## FrMgNdPo3 (space group C2/c)
ML-r²SCAN results
clamped-ion dielectric permittivity ε(∞): 6.55

## Ni2RuAl3 (space group P4/mmm)
ML-r²SCAN results
predicted E_gap: 0.00 eV